Estimates for ideal, clean interfaces

Calculations on P63/mmc Ti3AlC2(0001) on Pnma Ir2Si(010) with ML-predicted r²SCAN+rVV10 yield a work of separation of 5.7 J/m².